Estimates, from a fitted model

# ML-estimated bulk modulus B [GPa]; ML-estimated melting point [K]; ML-estimated average volume per atom [Å³]; ML-estimated linear thermal expansion coefficient [10⁻⁶/K]
PdBr2O6: 19.6, 489, 15.0, 29.1
Cr2Cl3: 25.5, 948, 21, 21.0
Co0.97Ni0.03 (P63/mmc): 189, 1685, 11.1, 13.3
CeGe2As2: 69, 1385, 22, 13.1
InFe2I7: 13.9, 694, 36, 22.1
V0.3Sc0.7O1.01: 165, 2352, 11.2, 9.7
Nb2HfN2 (C2/m): 251, 2625, 12.7, 6.9
Ti0.8V0.2: 105, 1585, 16.8, 9.0
Ni6PdTa: 211, 1665, 12.0, 10.8
Mn0.976Ga0.011Ca0.003Hg0.001CO3: 112, 1314, 10.3, 13.0
Yb3P3Mo2O16: 109, 1627, 12.3, 6.9
Ti0.98Sb0.02O2: 206, 2034, 10.8, 7.0
Pr2Ir1.8Pt0.2O7: 181, 1837, 12.7, 7.6
LiKPHO3: 30.2, 852, 13.3, 29.4
Ta2HgN (P63/mmc): 203, 1908, 14.8, 8.3
Au4GeC4: 84, 976, 15.8, 13.1
Nb0.79Fe0.21: 196, 1846, 16.6, 7.9
CaI1.92Br0.08: 14.2, 1028, 41, 29.1
BaH2F4: 34.3, 574, 12.5, 25.5
Mn3C2: 203, 1705, 9.1, 11.8
Ag2CaC2O6: 71, 1062, 12.4, 19.2
SbDy3: 56, 1960, 28, 11.9
Pd2GaMn: 138, 1430, 14.6, 14.6
NaP2: 27.1, 814, 22, 23.0
CaAl2O7Sb2: 65, 1453, 15.2, 6.2
MnVO4: 74, 1369, 12.0, 9.7
Ta0.06W0.94: 314, 3469, 15.9, 4.7
Co3ScSi2: 184, 1826, 12.7, 9.6
NdO2: 156, 2361, 13.9, 11.9
Mg0.35Fe0.65CO3: 116, 1216, 9.7, 11.7
Mo(BrSe)2: 17.1, 674, 28, 25.5
YFeO2Br: 65, 1575, 16.9, 11.7